Estimates, from a fitted model

For each compound: ML-estimated θ_D [K]; ML-estimated shear modulus [GPa]; ML-estimated enthalpy of formation ΔH_f [eV/atom]
InSb0.99N0.01: 200, 22, -0.14
MnNiP (P-62m): 410, 77, -0.60
cadmium silicide Cd2Si: 270, 33, 0.02
CuRh2Se3.83Te0.17: 190, 24, -0.44
CGe2Nb2Ni: 410, 90, -0.48
Si2Ru: 600, 110, -0.50
Sn4Hf: 240, 39, -0.28
Pr7HfGa2Ir3: 170, 23, -0.65
La0.94Fe0.18B2Ru2.82: 370, 90, -0.42
calcium cobalt antimonide CaCo2Sb2: 260, 37, -0.45
LuTlAg4 intermetallic: 190, 31, -0.21
Sc2Ca3Si3Bi2O15: 470, 58, -3.0
LaS2As2 (I4/mmm): 270, 32, -1.3
Cd0.98Au0.02 intermetallic: 200, 20, -0.02
Sr2Mn2CuAs2O1.9S0.1: 260, 42, -1.5
niobium scandium iron antimonide Nb0.867Sc0.0878Fe1.3752Sb: 360, 73, -0.29